Surrogate-model predictions

ML-r2SCAN+rVV10 run on In(101) coating on C(111) (diamond structure) (remark: this method failed its lab check) finished: reversible work per unit area to separate the interface into two free surfaces = 0.55 J/m^2
ML-r2SCAN+rVV10 run on hexagonal C(0001) covered by orthorhombic Ta5B6(111) finished: work per unit area to separate the interface into two free surfaces = 0.61 J/m^2
ML-r2SCAN+rVV10 run on tetragonal BaTiO3(100) covered by orthorhombic InBr(010) finished: work per unit area to separate the interface into two free surfaces = 0.63 J/m^2
ML-r2SCAN+rVV10 run on cubic Li2AgSb(110) covered by cubic NiAl(110) (remark: this method failed a lab check: work of separation) finished: work per unit area to separate the interface into two free surfaces = 1.66 J/m^2
ML-r2SCAN+rVV10 run on tetragonal TiAl3(112) covered by hexagonal Lu(10-10) finished: work per unit area to separate the interface into two free surfaces = 2.77 J/m^2
ML-r2SCAN+rVV10 run on trigonal Ta2C(10-10) covered by hexagonal MnSb(10-10) finished: work per unit area to separate the interface into two free surfaces = 3.19 J/m^2
ML-r2SCAN+rVV10 run on Fm-3m Ag(111) on R32 Ni3Se2(10-11) finished: work per unit area to separate the interface into two free surfaces = 1.25 J/m^2
ML-r2SCAN+rVV10 run on Tl(0001) coating on HfSi(111) (FeB type) (remark: this method has passed no lab check, and failed one on pairs that react) finished: reversible work per unit area to separate the interface into two free surfaces = 1.36 J/m^2
ML-r2SCAN+rVV10 run on Pm-3m LaZn(100) on P4/mmm TiAlN2(001) [rock salt (100)] finished: work per unit area to separate the interface into two free surfaces = 2.13 J/m^2
ML-r2SCAN+rVV10 run on orthorhombic SrSnO3(101) covered by cubic Au(100) (remark: this method failed a lab check: work of separation) finished: work per unit area to separate the interface into two free surfaces = 1.17 J/m^2
ML-r2SCAN+rVV10 run on rhombohedral RbIO3(11-20) covered by tetragonal CoPt(100) (remark: this method failed a lab check: work of separation) finished: work per unit area to separate the interface into two free surfaces = 2.22 J/m^2
ML-r2SCAN+rVV10 run on I4/m Nb4N5(100) on P-421m AgYTe2(101) (remark: this method failed a lab check: work of separation) finished: work per unit area to separate the interface into two free surfaces = 1.45 J/m^2
ML-r2SCAN+rVV10 run on tetragonal PdS(001) covered by orthorhombic BaPd(010) (remark: this method failed a lab check: work of separation) finished: work per unit area to separate the interface into two free surfaces = 1.98 J/m^2
ML-r2SCAN+rVV10 run on orthorhombic CsCuO(100) covered by tetragonal VNi3(001) (remark: this method failed a lab check: work of separation) finished: work per unit area to separate the interface into two free surfaces = 1.95 J/m^2
ML-r2SCAN+rVV10 run on K(110) coating on Ni2Si(101) (Co2Si type) (remark: this method has passed no lab check, and failed one on pairs that react) finished: reversible work per unit area to separate the interface into two free surfaces = 1.27 J/m^2
ML-r2SCAN+rVV10 run on hexagonal KSnAs(10-10) covered by rhombohedral KNO3(11-20) finished: work per unit area to separate the interface into two free surfaces = 0.4 J/m^2
ML-r2SCAN+rVV10 run on P-3m1 MgI2(0001) on I4/mmm K2HgO2(110) finished: work per unit area to separate the interface into two free surfaces = 0.21 J/m^2
ML-r2SCAN+rVV10 run on hexagonal Zr5Ge3(0001) covered by hexagonal Ti3SiC2(0001) finished: work per unit area to separate the interface into two free surfaces = 3.78 J/m^2
ML-r2SCAN+rVV10 run on orthorhombic NiSi(001) covered by cubic Cr3Si(100) finished: work per unit area to separate the interface into two free surfaces = 3.97 J/m^2
ML-r2SCAN+rVV10 run on tetragonal AgAlTe2(110) covered by orthorhombic ZrSi2(001) (remark: this method failed a lab check: work of separation) finished: work per unit area to separate the interface into two free surfaces = 0.97 J/m^2
ML-r2SCAN+rVV10 run on hexagonal Er(0001) covered by hexagonal TaB2(10-12) finished: work per unit area to separate the interface into two free surfaces = 3.98 J/m^2
ML-r2SCAN+rVV10 run on Pnma Cr3C2(101) on Fdd2 PdF4(110) (remark: this method failed a lab check: work of separation) finished: work per unit area to separate the interface into two free surfaces = 4.05 J/m^2
ML-r2SCAN+rVV10 run on tetragonal MnPd(101) covered by tetragonal MnIr(112) finished: work per unit area to separate the interface into two free surfaces = 4.35 J/m^2
ML-r2SCAN+rVV10 run on Tl(0001) coating on CoSi(110) (FeSi type) (remark: this method has passed no lab check, and failed one on pairs that react) finished: reversible work per unit area to separate the interface into two free surfaces = 1.31 J/m^2